Estimated by a model fitted to DFT

ML-estimated DFT (r2SCAN) gives bismuth diffusing interstitially in monoclinic HfO2 (q=+1) a migration barrier of 2.07 eV.

estimated DFT (r2SCAN) predicts that diffusion of the W_Y-V_Y complex in rhombohedral YOF (q=0) has a migration barrier of 3.52 eV.

ML-hybrid DFT (HSE06) gives Ar migration by the interstitial mechanism in ZrO2 (space group P42/nmc) (tetragonal, charge 0) a migration barrier of 1.26 eV.

ML-predicted DFT (r2SCAN) gives diffusion of the Ti_Si-V_Si complex in Si (q=-2) a migration barrier of 1.84 eV.

ML-DFT (r2SCAN) predicts that hafnium diffusing interstitially in bulk 2H-WSe2 (q=+4) has a migration barrier of 1.71 eV.

ML-predicted DFT (r2SCAN) gives manganese diffusing interstitially in α-quartz GeO2 (q=+1) a migration barrier of 0.36 eV.

ML-hybrid DFT (HSE06) predicts that diffusion of the W_Ga-V_Ga complex in GaSb (q=0) has a migration barrier of 2.03 eV.

estimated DFT (r2SCAN) predicts that diffusion of the C_Cd-V_Cd complex in CdTe (q=0) has a migration barrier of 2.21 eV.

ML-predicted DFT (r2SCAN) predicts that Co migration by the interstitial mechanism in SiC (space group F-43m) (3C, charge +2) has a migration barrier of 2.4 eV.

estimated hybrid DFT (HSE06) gives lanthanum diffusing interstitially in ordered zinc-blende Si0.5Ge0.5 (q=+3) a migration barrier of 1.7 eV.

ML-estimated hybrid DFT (HSE06) predicts that diffusion of the As_Al-V_Al complex in AlN (q=-1) has a migration barrier of 2.93 eV.

estimated DFT (r2SCAN) predicts that diffusion of the Ga_Si-V_Si complex in fluorite-type NiSi2 has a migration barrier of 1.75 eV.

ML-DFT (r2SCAN) gives chlorine diffusing interstitially in bixbyite Y2O3 (q=-1) a migration barrier of 1.64 eV.

surrogate DFT (r2SCAN) gives hafnium diffusing interstitially in GaP (q=+1) a migration barrier of 1.8 eV.

ML-predicted hybrid DFT (HSE06) predicts that tungsten diffusing interstitially in bixbyite Sc2O3 (q=+1) has a migration barrier of 2.27 eV.

ML-DFT (r2SCAN) gives Sn migration by the interstitial mechanism in LaAlO3 (space group R-3c) (rhombohedral, charge +2) a migration barrier of 1.54 eV.

ML-DFT (r2SCAN) predicts that tungsten diffusing interstitially in corundum Al2O3 (q=0) has a migration barrier of 2.38 eV.

ML-predicted DFT (r2SCAN) predicts that diffusion of the Br_Al-V_Al complex in Al has a migration barrier of 0.84 eV.

ML-predicted DFT (r2SCAN) gives palladium diffusing interstitially in β-Ga2O3 (q=+1) a migration barrier of 0.29 eV.

surrogate hybrid DFT (HSE06) predicts that copper diffusing interstitially in zinc-blende ZnS (q=+2) has a migration barrier of 0.5 eV.

estimated DFT (r2SCAN) predicts that hydrogen diffusing interstitially in rutile SnO2 (q=-1) has a migration barrier of 0.72 eV.